Machine-learning estimates, not calculations

crystal; space group; system; theory; remark; result
molybdenite (molybdenum(IV) sulfide); P6_3/mmc; lanthanum–vacancy complex (La_Mo–Va_Mo); ML-estimated HSE06 hybrid DFT; shallow levels aren't counted; (2-/-) defect level above the top of the valence band 0.81 eV
hafnon (hafnium(IV) silicate); -; boron–carbon complex (B_Hf–C_O); ML-estimated HSE06 hybrid DFT; shallow levels aren't counted; (4-/3-) defect level above the top of the valence band 7.2 eV
elemental silicon; -; tellurium–cobalt complex (Te_Si–Co_i); surrogate HSE06 hybrid DFT; shallow levels aren't counted; (+/2+) defect level above the top of the valence band 0.33 eV
θ-aluminium oxide; -; antimony–sodium complex (Sb_Al–Na_i); ML-estimated HSE06 hybrid DFT; shallow levels aren't counted; (+/3+) defect level above the top of the valence band 3.15 eV